Estimates, from a fitted model

Columns: ML-estimated mean atomic volume [Å³]; ML-estimated modulus of compression [gigapascals]; ML-estimated heat of formation [eV per atom]
Fe2O2Na3Cl5 is 20, 26.2, -1.68
SbTaPt [No. 216] is 20, 172, -0.47
Al₅KH₅ is 15.3, 31.6, -0.10
IrEuCa₂Sr₂O is 29, 41.2, -1.11
Ag₂CaO₂ is 15.1, 90, -1.41
TmTlP₂S₆ is 23, 27.2, -0.90
KGa2Au4 [I-4c2] is 20, 71, -0.27
Au₉Y₅Li₂ is 20, 92, -0.78
NiSiGd is 17.7, 107, -0.81
ScH₂O₂F is 10.7, 52, -2.59
Sn₃FeBa is 26, 52, -0.38
Yb3Sn3Au8 is 21, 97, -0.60
Li3Te14Sc3Ga4Hg2 is 29, 28.2, -0.80
Sc3CrN3 is 12.0, 179, -1.71
GaBH₂Ag₂As₂O₁₀ is 11.5, 69, -1.47
LaHSO₅ [No. 14] is 12.0, 73, -2.39
GdAsS₄ is 23, 42.5, -1.02
DyAs₀.₅P₀.₅O₄ is 12.5, 145, -3.05
GdSiRh₃Kr is 17.1, 144, -0.88
Rb4Mg3CdF12 is 14.4, 66, -3.35
Ta₂La₂CaO₉ is 13.8, 127, -3.50
Sn₂TiY₄O₉F₆ is 13.0, 129, -3.45
Al₂CsBr₇ is 36, 8.1, -1.59
ordered Cd₀.₅Zn₀.₅GeAs₂ [No. 82] is 24, 68, -0.17
K3Li3Nb8As5Ga35 is 18.9, 63, -0.32
MgTa2F12 is 13.7, 27.3, -3.43
Cu₃Tm₂CsS₅ is 21, 60, -1.44
LuPt2Ge [Fm-3m] is 17.4, 166, -1.03
In₄PdSeO₈ is 13.0, 147, -1.53
FeAgF₄ is 13.3, 61, -2.10
HfS₂Cl₁₂ [No. 43] is 28, 8.9, -0.88
Ga₂Se₂O is 22, 38.0, -1.20